Provenance: each value below was estimated by a machine-learned model emulating the named method, and none was calculated or measured. Some random noise has been added.

Question: For Li at a site normally held by Si immediately neighbouring the Ta-on-Ge substitution in SiGe (F-43m), what is the neutral-pair binding energy in ML-predicted HSE06? Answer: 2.8 eV.
If you need the relaxed work of separation for a layer of Al3Sc(111) on a substrate of Sn-ended 211 MAX-type Zr2SnC(0001) with 7.1 atoms of B per square nanometre sandwiched between them (remark: this method has passed no lab check, and failed one on pairs that react), ML-predicted r2SCAN+rVV10 gives 1.7 J/m2.
For the Zn(0001)/molybdenum disilicide-type MoSi2(110) junction incorporating Cr impurities at 5.7e14 cm⁻² (remark: not checked against measurements), the separation energy per unit area (after relaxation, impurity kept on the side that minimizes the energy) at the ML-predicted r2SCAN level of theory is 2.7 J/m2.
The value we adopt for the ML-predicted HSE06 incremental binding energy (separate cluster and interstitial minus the combined complex, all neutral) of silicon containing the Cl interstitial attached to a cluster of three C substituted next to a vacancy is 4.9 eV.
The value we adopt for the ML-predicted r2SCAN relaxed interfacial work of separation of W(110) on Fe2P-type Pd2Si(10-11) with P at an areal density of 8.2 nm^-2 trapped beneath the film (remark: not checked against measurements) is 1.4 J/m2.
